Machine-learning estimates, not calculations

monoclinic ZrO2, -2 state of Ge on interstitial sites / ML-estimated HSE06 / migration barrier: 1.87 eV
rhombohedral perovskite LaAlO3, Sr on the La sublattice and S substituting for O side by side / ML-predicted HSE06 / binding energy (positive if they attract) (S_O(+2) + Sr_La(-1) → S_O–Sr_La(+1)): 0.46 eV
SnO (space group P4/nmm), diffusing Y interstitials with charge +1, tetragonal / estimated r2SCAN / rate-limiting migration barrier: 0.85 eV
InGaZnO4 (space group P2/m), As on In's site next to Ba on Ga's site, an ordered alloy / estimated HSE06 (remark: shallow levels aren't counted) / ε(+2/+1) above the valence band maximum: 0.7 eV